Task: estimate the ML-DFT-r2SCAN result for the a-SiO₂/a-HfO₂ heterostructure with a ternary oxide interlayer of 50 cation% Li and 50 cation% Th (remark: a learned potential made the glass; this method failed a lab check; the HfO2 is largely crystalline).
Answer: Vth change -0.70 V

Task: estimate the ML-DFT-r2SCAN result for a-SiO₂/TmO_x/a-HfO₂ (3.6×10¹⁴ Tm atoms/cm² in the interlayer) (remark: a learned potential made the glass; this method failed a lab check; the HfO2 is largely crystalline).
Answer: Vth change -0.24 V

Q: What does ML-DFT-r2SCAN give for the a-SiO₂/a-HfO₂ heterostructure with a ternary oxide interlayer of 75 cation% Eu and 25 cation% P (remark: a learned potential made the glass; this method failed a lab check; the HfO2 is largely crystalline)?
A: The Vth change is -0.42 V.

Task: estimate the ML-DFT-r2SCAN result for the a-SiO₂/a-HfO₂ heterostructure with a ternary oxide interlayer of 75 cation% Yb and 25 cation% Hg (remark: a learned potential made the glass; this method failed a lab check; the HfO2 is largely crystalline).
Answer: Vth change -0.55 V

Task: estimate the ML-DFT-r2SCAN result for the a-SiO₂/a-HfO₂ heterostructure with a ternary oxide interlayer of 75 cation% Zr and 25 cation% Pr (remark: a learned potential made the glass; this method failed a lab check; the HfO2 is largely crystalline).
Answer: Vth change -0.24 V

Q: What does ML-DFT-r2SCAN give for the a-SiO₂/a-HfO₂ heterostructure with a ternary oxide interlayer of 75 cation% Dy and 25 cation% Eu (remark: a learned potential made the glass; this method failed a lab check; the HfO2 is largely crystalline)?
A: The Vth change is -0.41 V.

Task: estimate the ML-DFT-r2SCAN result for the a-SiO₂/a-HfO₂ heterostructure with a ternary oxide interlayer of 50 cation% La and 50 cation% Ti (remark: a learned potential made the glass; this method failed a lab check; the HfO2 is largely crystalline).
Answer: Vth change -0.35 V

Task: estimate the ML-DFT-r2SCAN result for the a-SiO₂/a-HfO₂ heterostructure with a ternary oxide interlayer of 75 cation% Al and 25 cation% Ti (remark: a learned potential made the glass; this method failed a lab check; the HfO2 is largely crystalline).
Answer: Vth change 0.17 V

Q: What does ML-DFT-r2SCAN give for the a-SiO₂/a-HfO₂ heterostructure with a ternary oxide interlayer of 75 cation% Ac and 25 cation% Pb (remark: a learned potential made the glass; this method failed a lab check; the HfO2 is largely crystalline)?
A: The Vth change is -0.76 V.

Q: What does ML-DFT-r2SCAN give for the a-SiO₂/a-HfO₂ heterostructure with a ternary oxide interlayer of 75 cation% Ra and 25 cation% P (remark: a learned potential made the glass; this method failed a lab check; the HfO2 is largely crystalline)?
A: The Vth change is -1.10 V.

Task: estimate the ML-DFT-r2SCAN result for amorphous SiO2/HfO2 with an oxide layer of W, at 3.6×10¹⁴ cations/cm² (remark: a learned potential made the glass; this method failed a lab check; the HfO2 is largely crystalline).
Answer: Vth change -0.22 V

Q: What does ML-DFT-r2SCAN give for amorphous SiO2/HfO2 with an oxide layer of 50% Hg and 50% Nb (remark: a learned potential made the glass; this method failed a lab check; the HfO2 is largely crystalline)?
A: The Vth change is -0.59 V.

Task: estimate the ML-DFT-r2SCAN result for the a-SiO₂/a-HfO₂ heterostructure with a ternary oxide interlayer of 75 cation% Mo and 25 cation% Lu (remark: a learned potential made the glass; this method failed a lab check; the HfO2 is largely crystalline).
Answer: Vth change -0.17 V

Task: estimate the ML-DFT-r2SCAN result for the a-SiO₂/a-HfO₂ heterostructure with a ternary oxide interlayer of 75 cation% Be and 25 cation% Sm (remark: a learned potential made the glass; this method failed a lab check; the HfO2 is largely crystalline).
Answer: Vth change -0.11 V

Q: What does ML-DFT-r2SCAN give for the a-SiO₂/a-HfO₂ heterostructure with a ternary oxide interlayer of 75 cation% Ac and 25 cation% Ga (remark: a learned potential made the glass; this method failed a lab check; the HfO2 is largely crystalline)?
A: The Vth change is -0.50 V.

Q: What does ML-DFT-r2SCAN give for the a-SiO₂/a-HfO₂ heterostructure with a ternary oxide interlayer of 50 cation% Ce and 50 cation% La (remark: a learned potential made the glass; this method failed a lab check; the HfO2 is largely crystalline)?
A: The Vth change is -0.54 V.